Surrogate-model predictions for materials that may not exist:

Task: estimate the ML-r2SCAN+rVV10 with HSE06 band edges result for an orthorhombic Cu2SnTe3(010)/orthorhombic LiB3O5(100) Schottky contact (remark: this method failed a lab check).
Answer: n-type Schottky barrier height 3.34 eV

Q: What does ML-r2SCAN+rVV10 with HSE06 band edges give for an orthorhombic YGe3(010)/half-Heusler LiAlGe(110) Schottky contact (remark: this method failed a lab check)?
A: The n-type Schottky barrier height is 0.29 eV.

Task: estimate the ML-r2SCAN+rVV10 with HSE06 band edges result for a cubic NiAl(110)/cubic ZnS(110) Schottky contact (remark: this method failed a lab check).
Answer: n-type Schottky barrier height 1.19 eV

Task: estimate the ML-r2SCAN+rVV10 with HSE06 band edges result for Cmcm Fe3Al2Si4(001) on Fm-3m KI(100) (remark: this method failed a lab check).
Answer: n-type Schottky barrier height 1.29 eV

Q: What does ML-r2SCAN+rVV10 with HSE06 band edges give for a cubic ErSb(100)/trigonal SrMg2As2(0001) Schottky contact (remark: this method failed a lab check; 4f levels left out)?
A: The n-type Schottky barrier height is 1.11 eV.

Task: estimate the ML-r2SCAN+rVV10 with HSE06 band edges result for an orthorhombic HfSi(210)/monoclinic LaVO4(001) Schottky contact (remark: this method failed a lab check).
Answer: n-type Schottky barrier height 0.75 eV

Q: What does ML-r2SCAN+rVV10 with HSE06 band edges give for Pnnm NiSb2(110) on Pnma Sb2S3(100) (remark: this method failed a lab check)?
A: The n-type Schottky barrier height is 0.57 eV.

Q: What does ML-r2SCAN+rVV10 with HSE06 band edges give for P63/mmc Tc(0001) on Fd-3m Ca2Ta2O7(110) (remark: this method failed a lab check)?
A: The n-type Schottky barrier height is 1.42 eV.

Task: estimate the ML-r2SCAN+rVV10 with HSE06 band edges result for a rhombohedral Pt3Te4(0001)/tetragonal Ga2Te5(100) Schottky contact, lattice match 2 (remark: this method failed a lab check).
Answer: n-type Schottky barrier height 0.44 eV

Q: What does ML-r2SCAN+rVV10 with HSE06 band edges give for an α2-Ti3Al(0001)/post-perovskite CaPtO3(010) Schottky contact (remark: this method failed a lab check)?
A: The n-type Schottky barrier height is 0.93 eV.

Q: What does ML-r2SCAN+rVV10 with HSE06 band edges give for a rhombohedral Ni3C(11-23)/tetragonal InGaSb2(100) [zincblende (110)] Schottky contact (remark: this method failed a lab check)?
A: The n-type Schottky barrier height is -0.11 eV.

Q: What does ML-r2SCAN+rVV10 with HSE06 band edges give for P4/mbm Hf3Si2(100) on P42/mnm FeF2(110) (remark: this method failed a lab check)?
A: The n-type Schottky barrier height is 1.94 eV.

Q: What does ML-r2SCAN+rVV10 with HSE06 band edges give for an orthorhombic HfSi(110)/orthorhombic Ag3AsS4(010) Schottky contact (remark: this method failed a lab check)?
A: The n-type Schottky barrier height is 0.69 eV.

Task: estimate the ML-r2SCAN+rVV10 with HSE06 band edges result for C2/c Cu6Sn5(100) on Fd-3m La2Sn2O7(100) (remark: this method failed a lab check).
Answer: n-type Schottky barrier height 1.21 eV

Task: estimate the ML-r2SCAN+rVV10 with HSE06 band edges result for a cubic ScSb(100)/tetragonal MnF2(100) Schottky contact (remark: this method failed a lab check).
Answer: n-type Schottky barrier height 1.86 eV

Task: estimate the ML-r2SCAN+rVV10 with HSE06 band edges result for a fcc Au(111)/tetragonal Sr2ZnN2(001) Schottky contact (remark: this method failed a lab check).
Answer: n-type Schottky barrier height 1.26 eV

Q: What does ML-r2SCAN+rVV10 with HSE06 band edges give for I4/mcm Mo5Si3(100) on Pnnm PtO2(110) (remark: this method failed a lab check)?
A: The n-type Schottky barrier height is 0.92 eV.

Q: What does ML-r2SCAN+rVV10 with HSE06 band edges give for I4/mmm SrGa4(112) on P63mc AlN(10-10) (remark: this method failed a lab check)?
A: The n-type Schottky barrier height is 2.60 eV.

Task: estimate the ML-r2SCAN+rVV10 with HSE06 band edges result for a hexagonal VB2(10-11)/orthorhombic YF3(101) Schottky contact (remark: this method failed a lab check).
Answer: n-type Schottky barrier height 3.60 eV

Task: estimate the ML-r2SCAN+rVV10 with HSE06 band edges result for a rhombohedral NiS(10-11)/tetragonal CdSnAs2(100) Schottky contact (remark: this method failed a lab check).
Answer: n-type Schottky barrier height -0.11 eV

Task: estimate the ML-r2SCAN+rVV10 with HSE06 band edges result for a fcc Pd(111)/monoclinic ScTaO4(11-1) Schottky contact (remark: this method failed a lab check).
Answer: n-type Schottky barrier height 2.45 eV

Q: What does ML-r2SCAN+rVV10 with HSE06 band edges give for a B2 TbMg(100)/rhombohedral AgScO2(01-12) Schottky contact, lattice match 2 (remark: this method failed a lab check; 4f levels left out)?
A: The n-type Schottky barrier height is 0.78 eV.

Task: estimate the ML-r2SCAN+rVV10 with HSE06 band edges result for a CsCl-type PrHg(110)/tetragonal Cu2ZnSiTe4(001) Schottky contact (remark: this method failed a lab check; 4f levels left out).
Answer: n-type Schottky barrier height 0.41 eV

Task: estimate the ML-r2SCAN+rVV10 with HSE06 band edges result for a hexagonal Ti2AlC(0001)/CaFe2O4-type SrY2O4(100) Schottky contact (remark: this method failed a lab check).
Answer: n-type Schottky barrier height 1.49 eV